formula & symmetry & functional & predicted band gap [eV] \\
\hline
NaNO$_3$ & R$\bar{3}$c & ML-HSE06 & 5.22 \\